LaScO₃(001) (orthorhombic perovskite structure) covered by Sn(100) by ML-r2SCAN+rVV10 with HSE06 band edges => electron barrier 2.3 eV
P₂O₅(100) grown on MgB₇(010) by ML-r2SCAN+rVV10 (remark: this method failed a lab check) => work of separation 0.8 J/m²
cubic AgMn₄S₈ (space group F4̄3m) by ML-HSE => predicted band gap 0.0 eV
amorphous B50La45Ti5 oxide by ML-r2SCAN with HSE06's shift (remark: a learned potential made the glass; this method failed a lab check) => predicted Tauc gap 4.9 eV
monoclinic LuCuCr₂O₈ (space group P2/c) by ML-r2SCAN+rVV10 => shear modulus 34 GPa
(Ga₂O₃)₀.₃₇₉(SnO₂)₀.₅₆₆(ZnO)₀.₀₅₅ glass by ML-r2SCAN+rVV10 (remark: a learned potential made the glass) => density 6.0 g/cm³
PbGeO₃/AgNbO₃ heterostructure on a (001) SrTiO₃ substrate by an ML model of a dielectric-dependent hybrid+SOC (remark: this method failed a lab check) => electron barrier from the first layer into the second 1.3 eV
orthorhombic Ba₂ZnSb₂ (031) (space group Ibam), from the bulk band edges by ML-r2SCAN+rVV10 => ionization potential 3.1 eV
(Al₂O₃)₀.₄₁₈(SrO)₀.₃₂₆(BaO)₀.₂₅₅ glass by ML-r2SCAN with HSE06's shift (remark: a learned potential made the glass; this method failed a lab check) => predicted Tauc gap 5.2 eV
rhombohedral Sr₁₀Ga₆P₉ (space group R3̄m) by ML-r²SCAN => energy of formation -1.1 eV per atom
amorphous In47Ge27Sn26 oxide by ML-r2SCAN+rVV10 (remark: a learned potential made the glass) => Young's modulus 103 GPa
rhombohedral Th₂ZrNb₃N₂ (011̄2) (space group R3̄) by ML-RPBE => adsorption energy of H by RPBE -0.9 eV